Task: estimate the ML-HSE06 with spin-orbit coupling where it matters, averaged at 300 K result for Cs3GeTe3 (C2/c, No. 15).
Answer: direction-averaged hole mass from HSE06 1.52 m_0

Task: estimate the ML-r2SCAN result for the (116) surface of Ba3Hf2O5S2 (I4/mmm).
Answer: ionization energy 4.16 eV

Task: estimate the ML-r2SCAN result for AlPuO3 (Pm-3m).
Answer: estimated bandgap 0.39 eV

Task: estimate the ML-RPBE result for a (0001)-oriented BaCa2Al6C6 surface (P-3m1, No. 164).
Answer: DFT-RPBE CO adsorption energy -1.14 eV

Task: estimate the ML-r2SCAN result for a (001)-oriented ZrVO4 surface (C2/m, No. 12).
Answer: ionization energy 5.49 eV

Task: estimate the ML-r2SCAN result for Pr2Ru2O7 (Fd-3m) (remark: without LO-TO splitting).
Answer: ω_max(Γ) 656 cm^-1

Q: What does ML-r2SCAN+U give for NbZn4CoNiWO12 (P-1)?
A: The formation energy is -1.89 eV/atom.

Q: What does ML-r2SCAN+rVV10 give for amorphous B67Si25O8 at 2.063 g/cm³ (remark: a learned potential made the glass)?
A: The Young's modulus is 146 GPa.

Task: estimate the ML-HSE06 on a learned potential's paths result for N vacancy hopping in ordered In0.5Al0.5N (Pna21, No. 33) (ion charge: -3, path: the easiest).
Answer: barrier height for migration 1.95 eV

Q: What does ML-HSE06+SOC give for InAs0.1875P0.8125/InP on GaAs(001) (remark: this method failed a lab check)?
A: The valence band offset (InAs0.1875P0.8125 relative to InP) is 0.15 eV.

Task: estimate the ML-r2SCAN result for the (100) surface of Ba22SnGe7O37 (I4/mcm).
Answer: ionization energy 2.91 eV

Task: estimate the ML model of the study of adsorption in HSE06+D4 (starting from r2SCAN's structures) result for a (100)-oriented Sc13Mg3 surface (Amm2, No. 38).
Answer: HSE06+D4 adsorption energy of oxygen -3.88 eV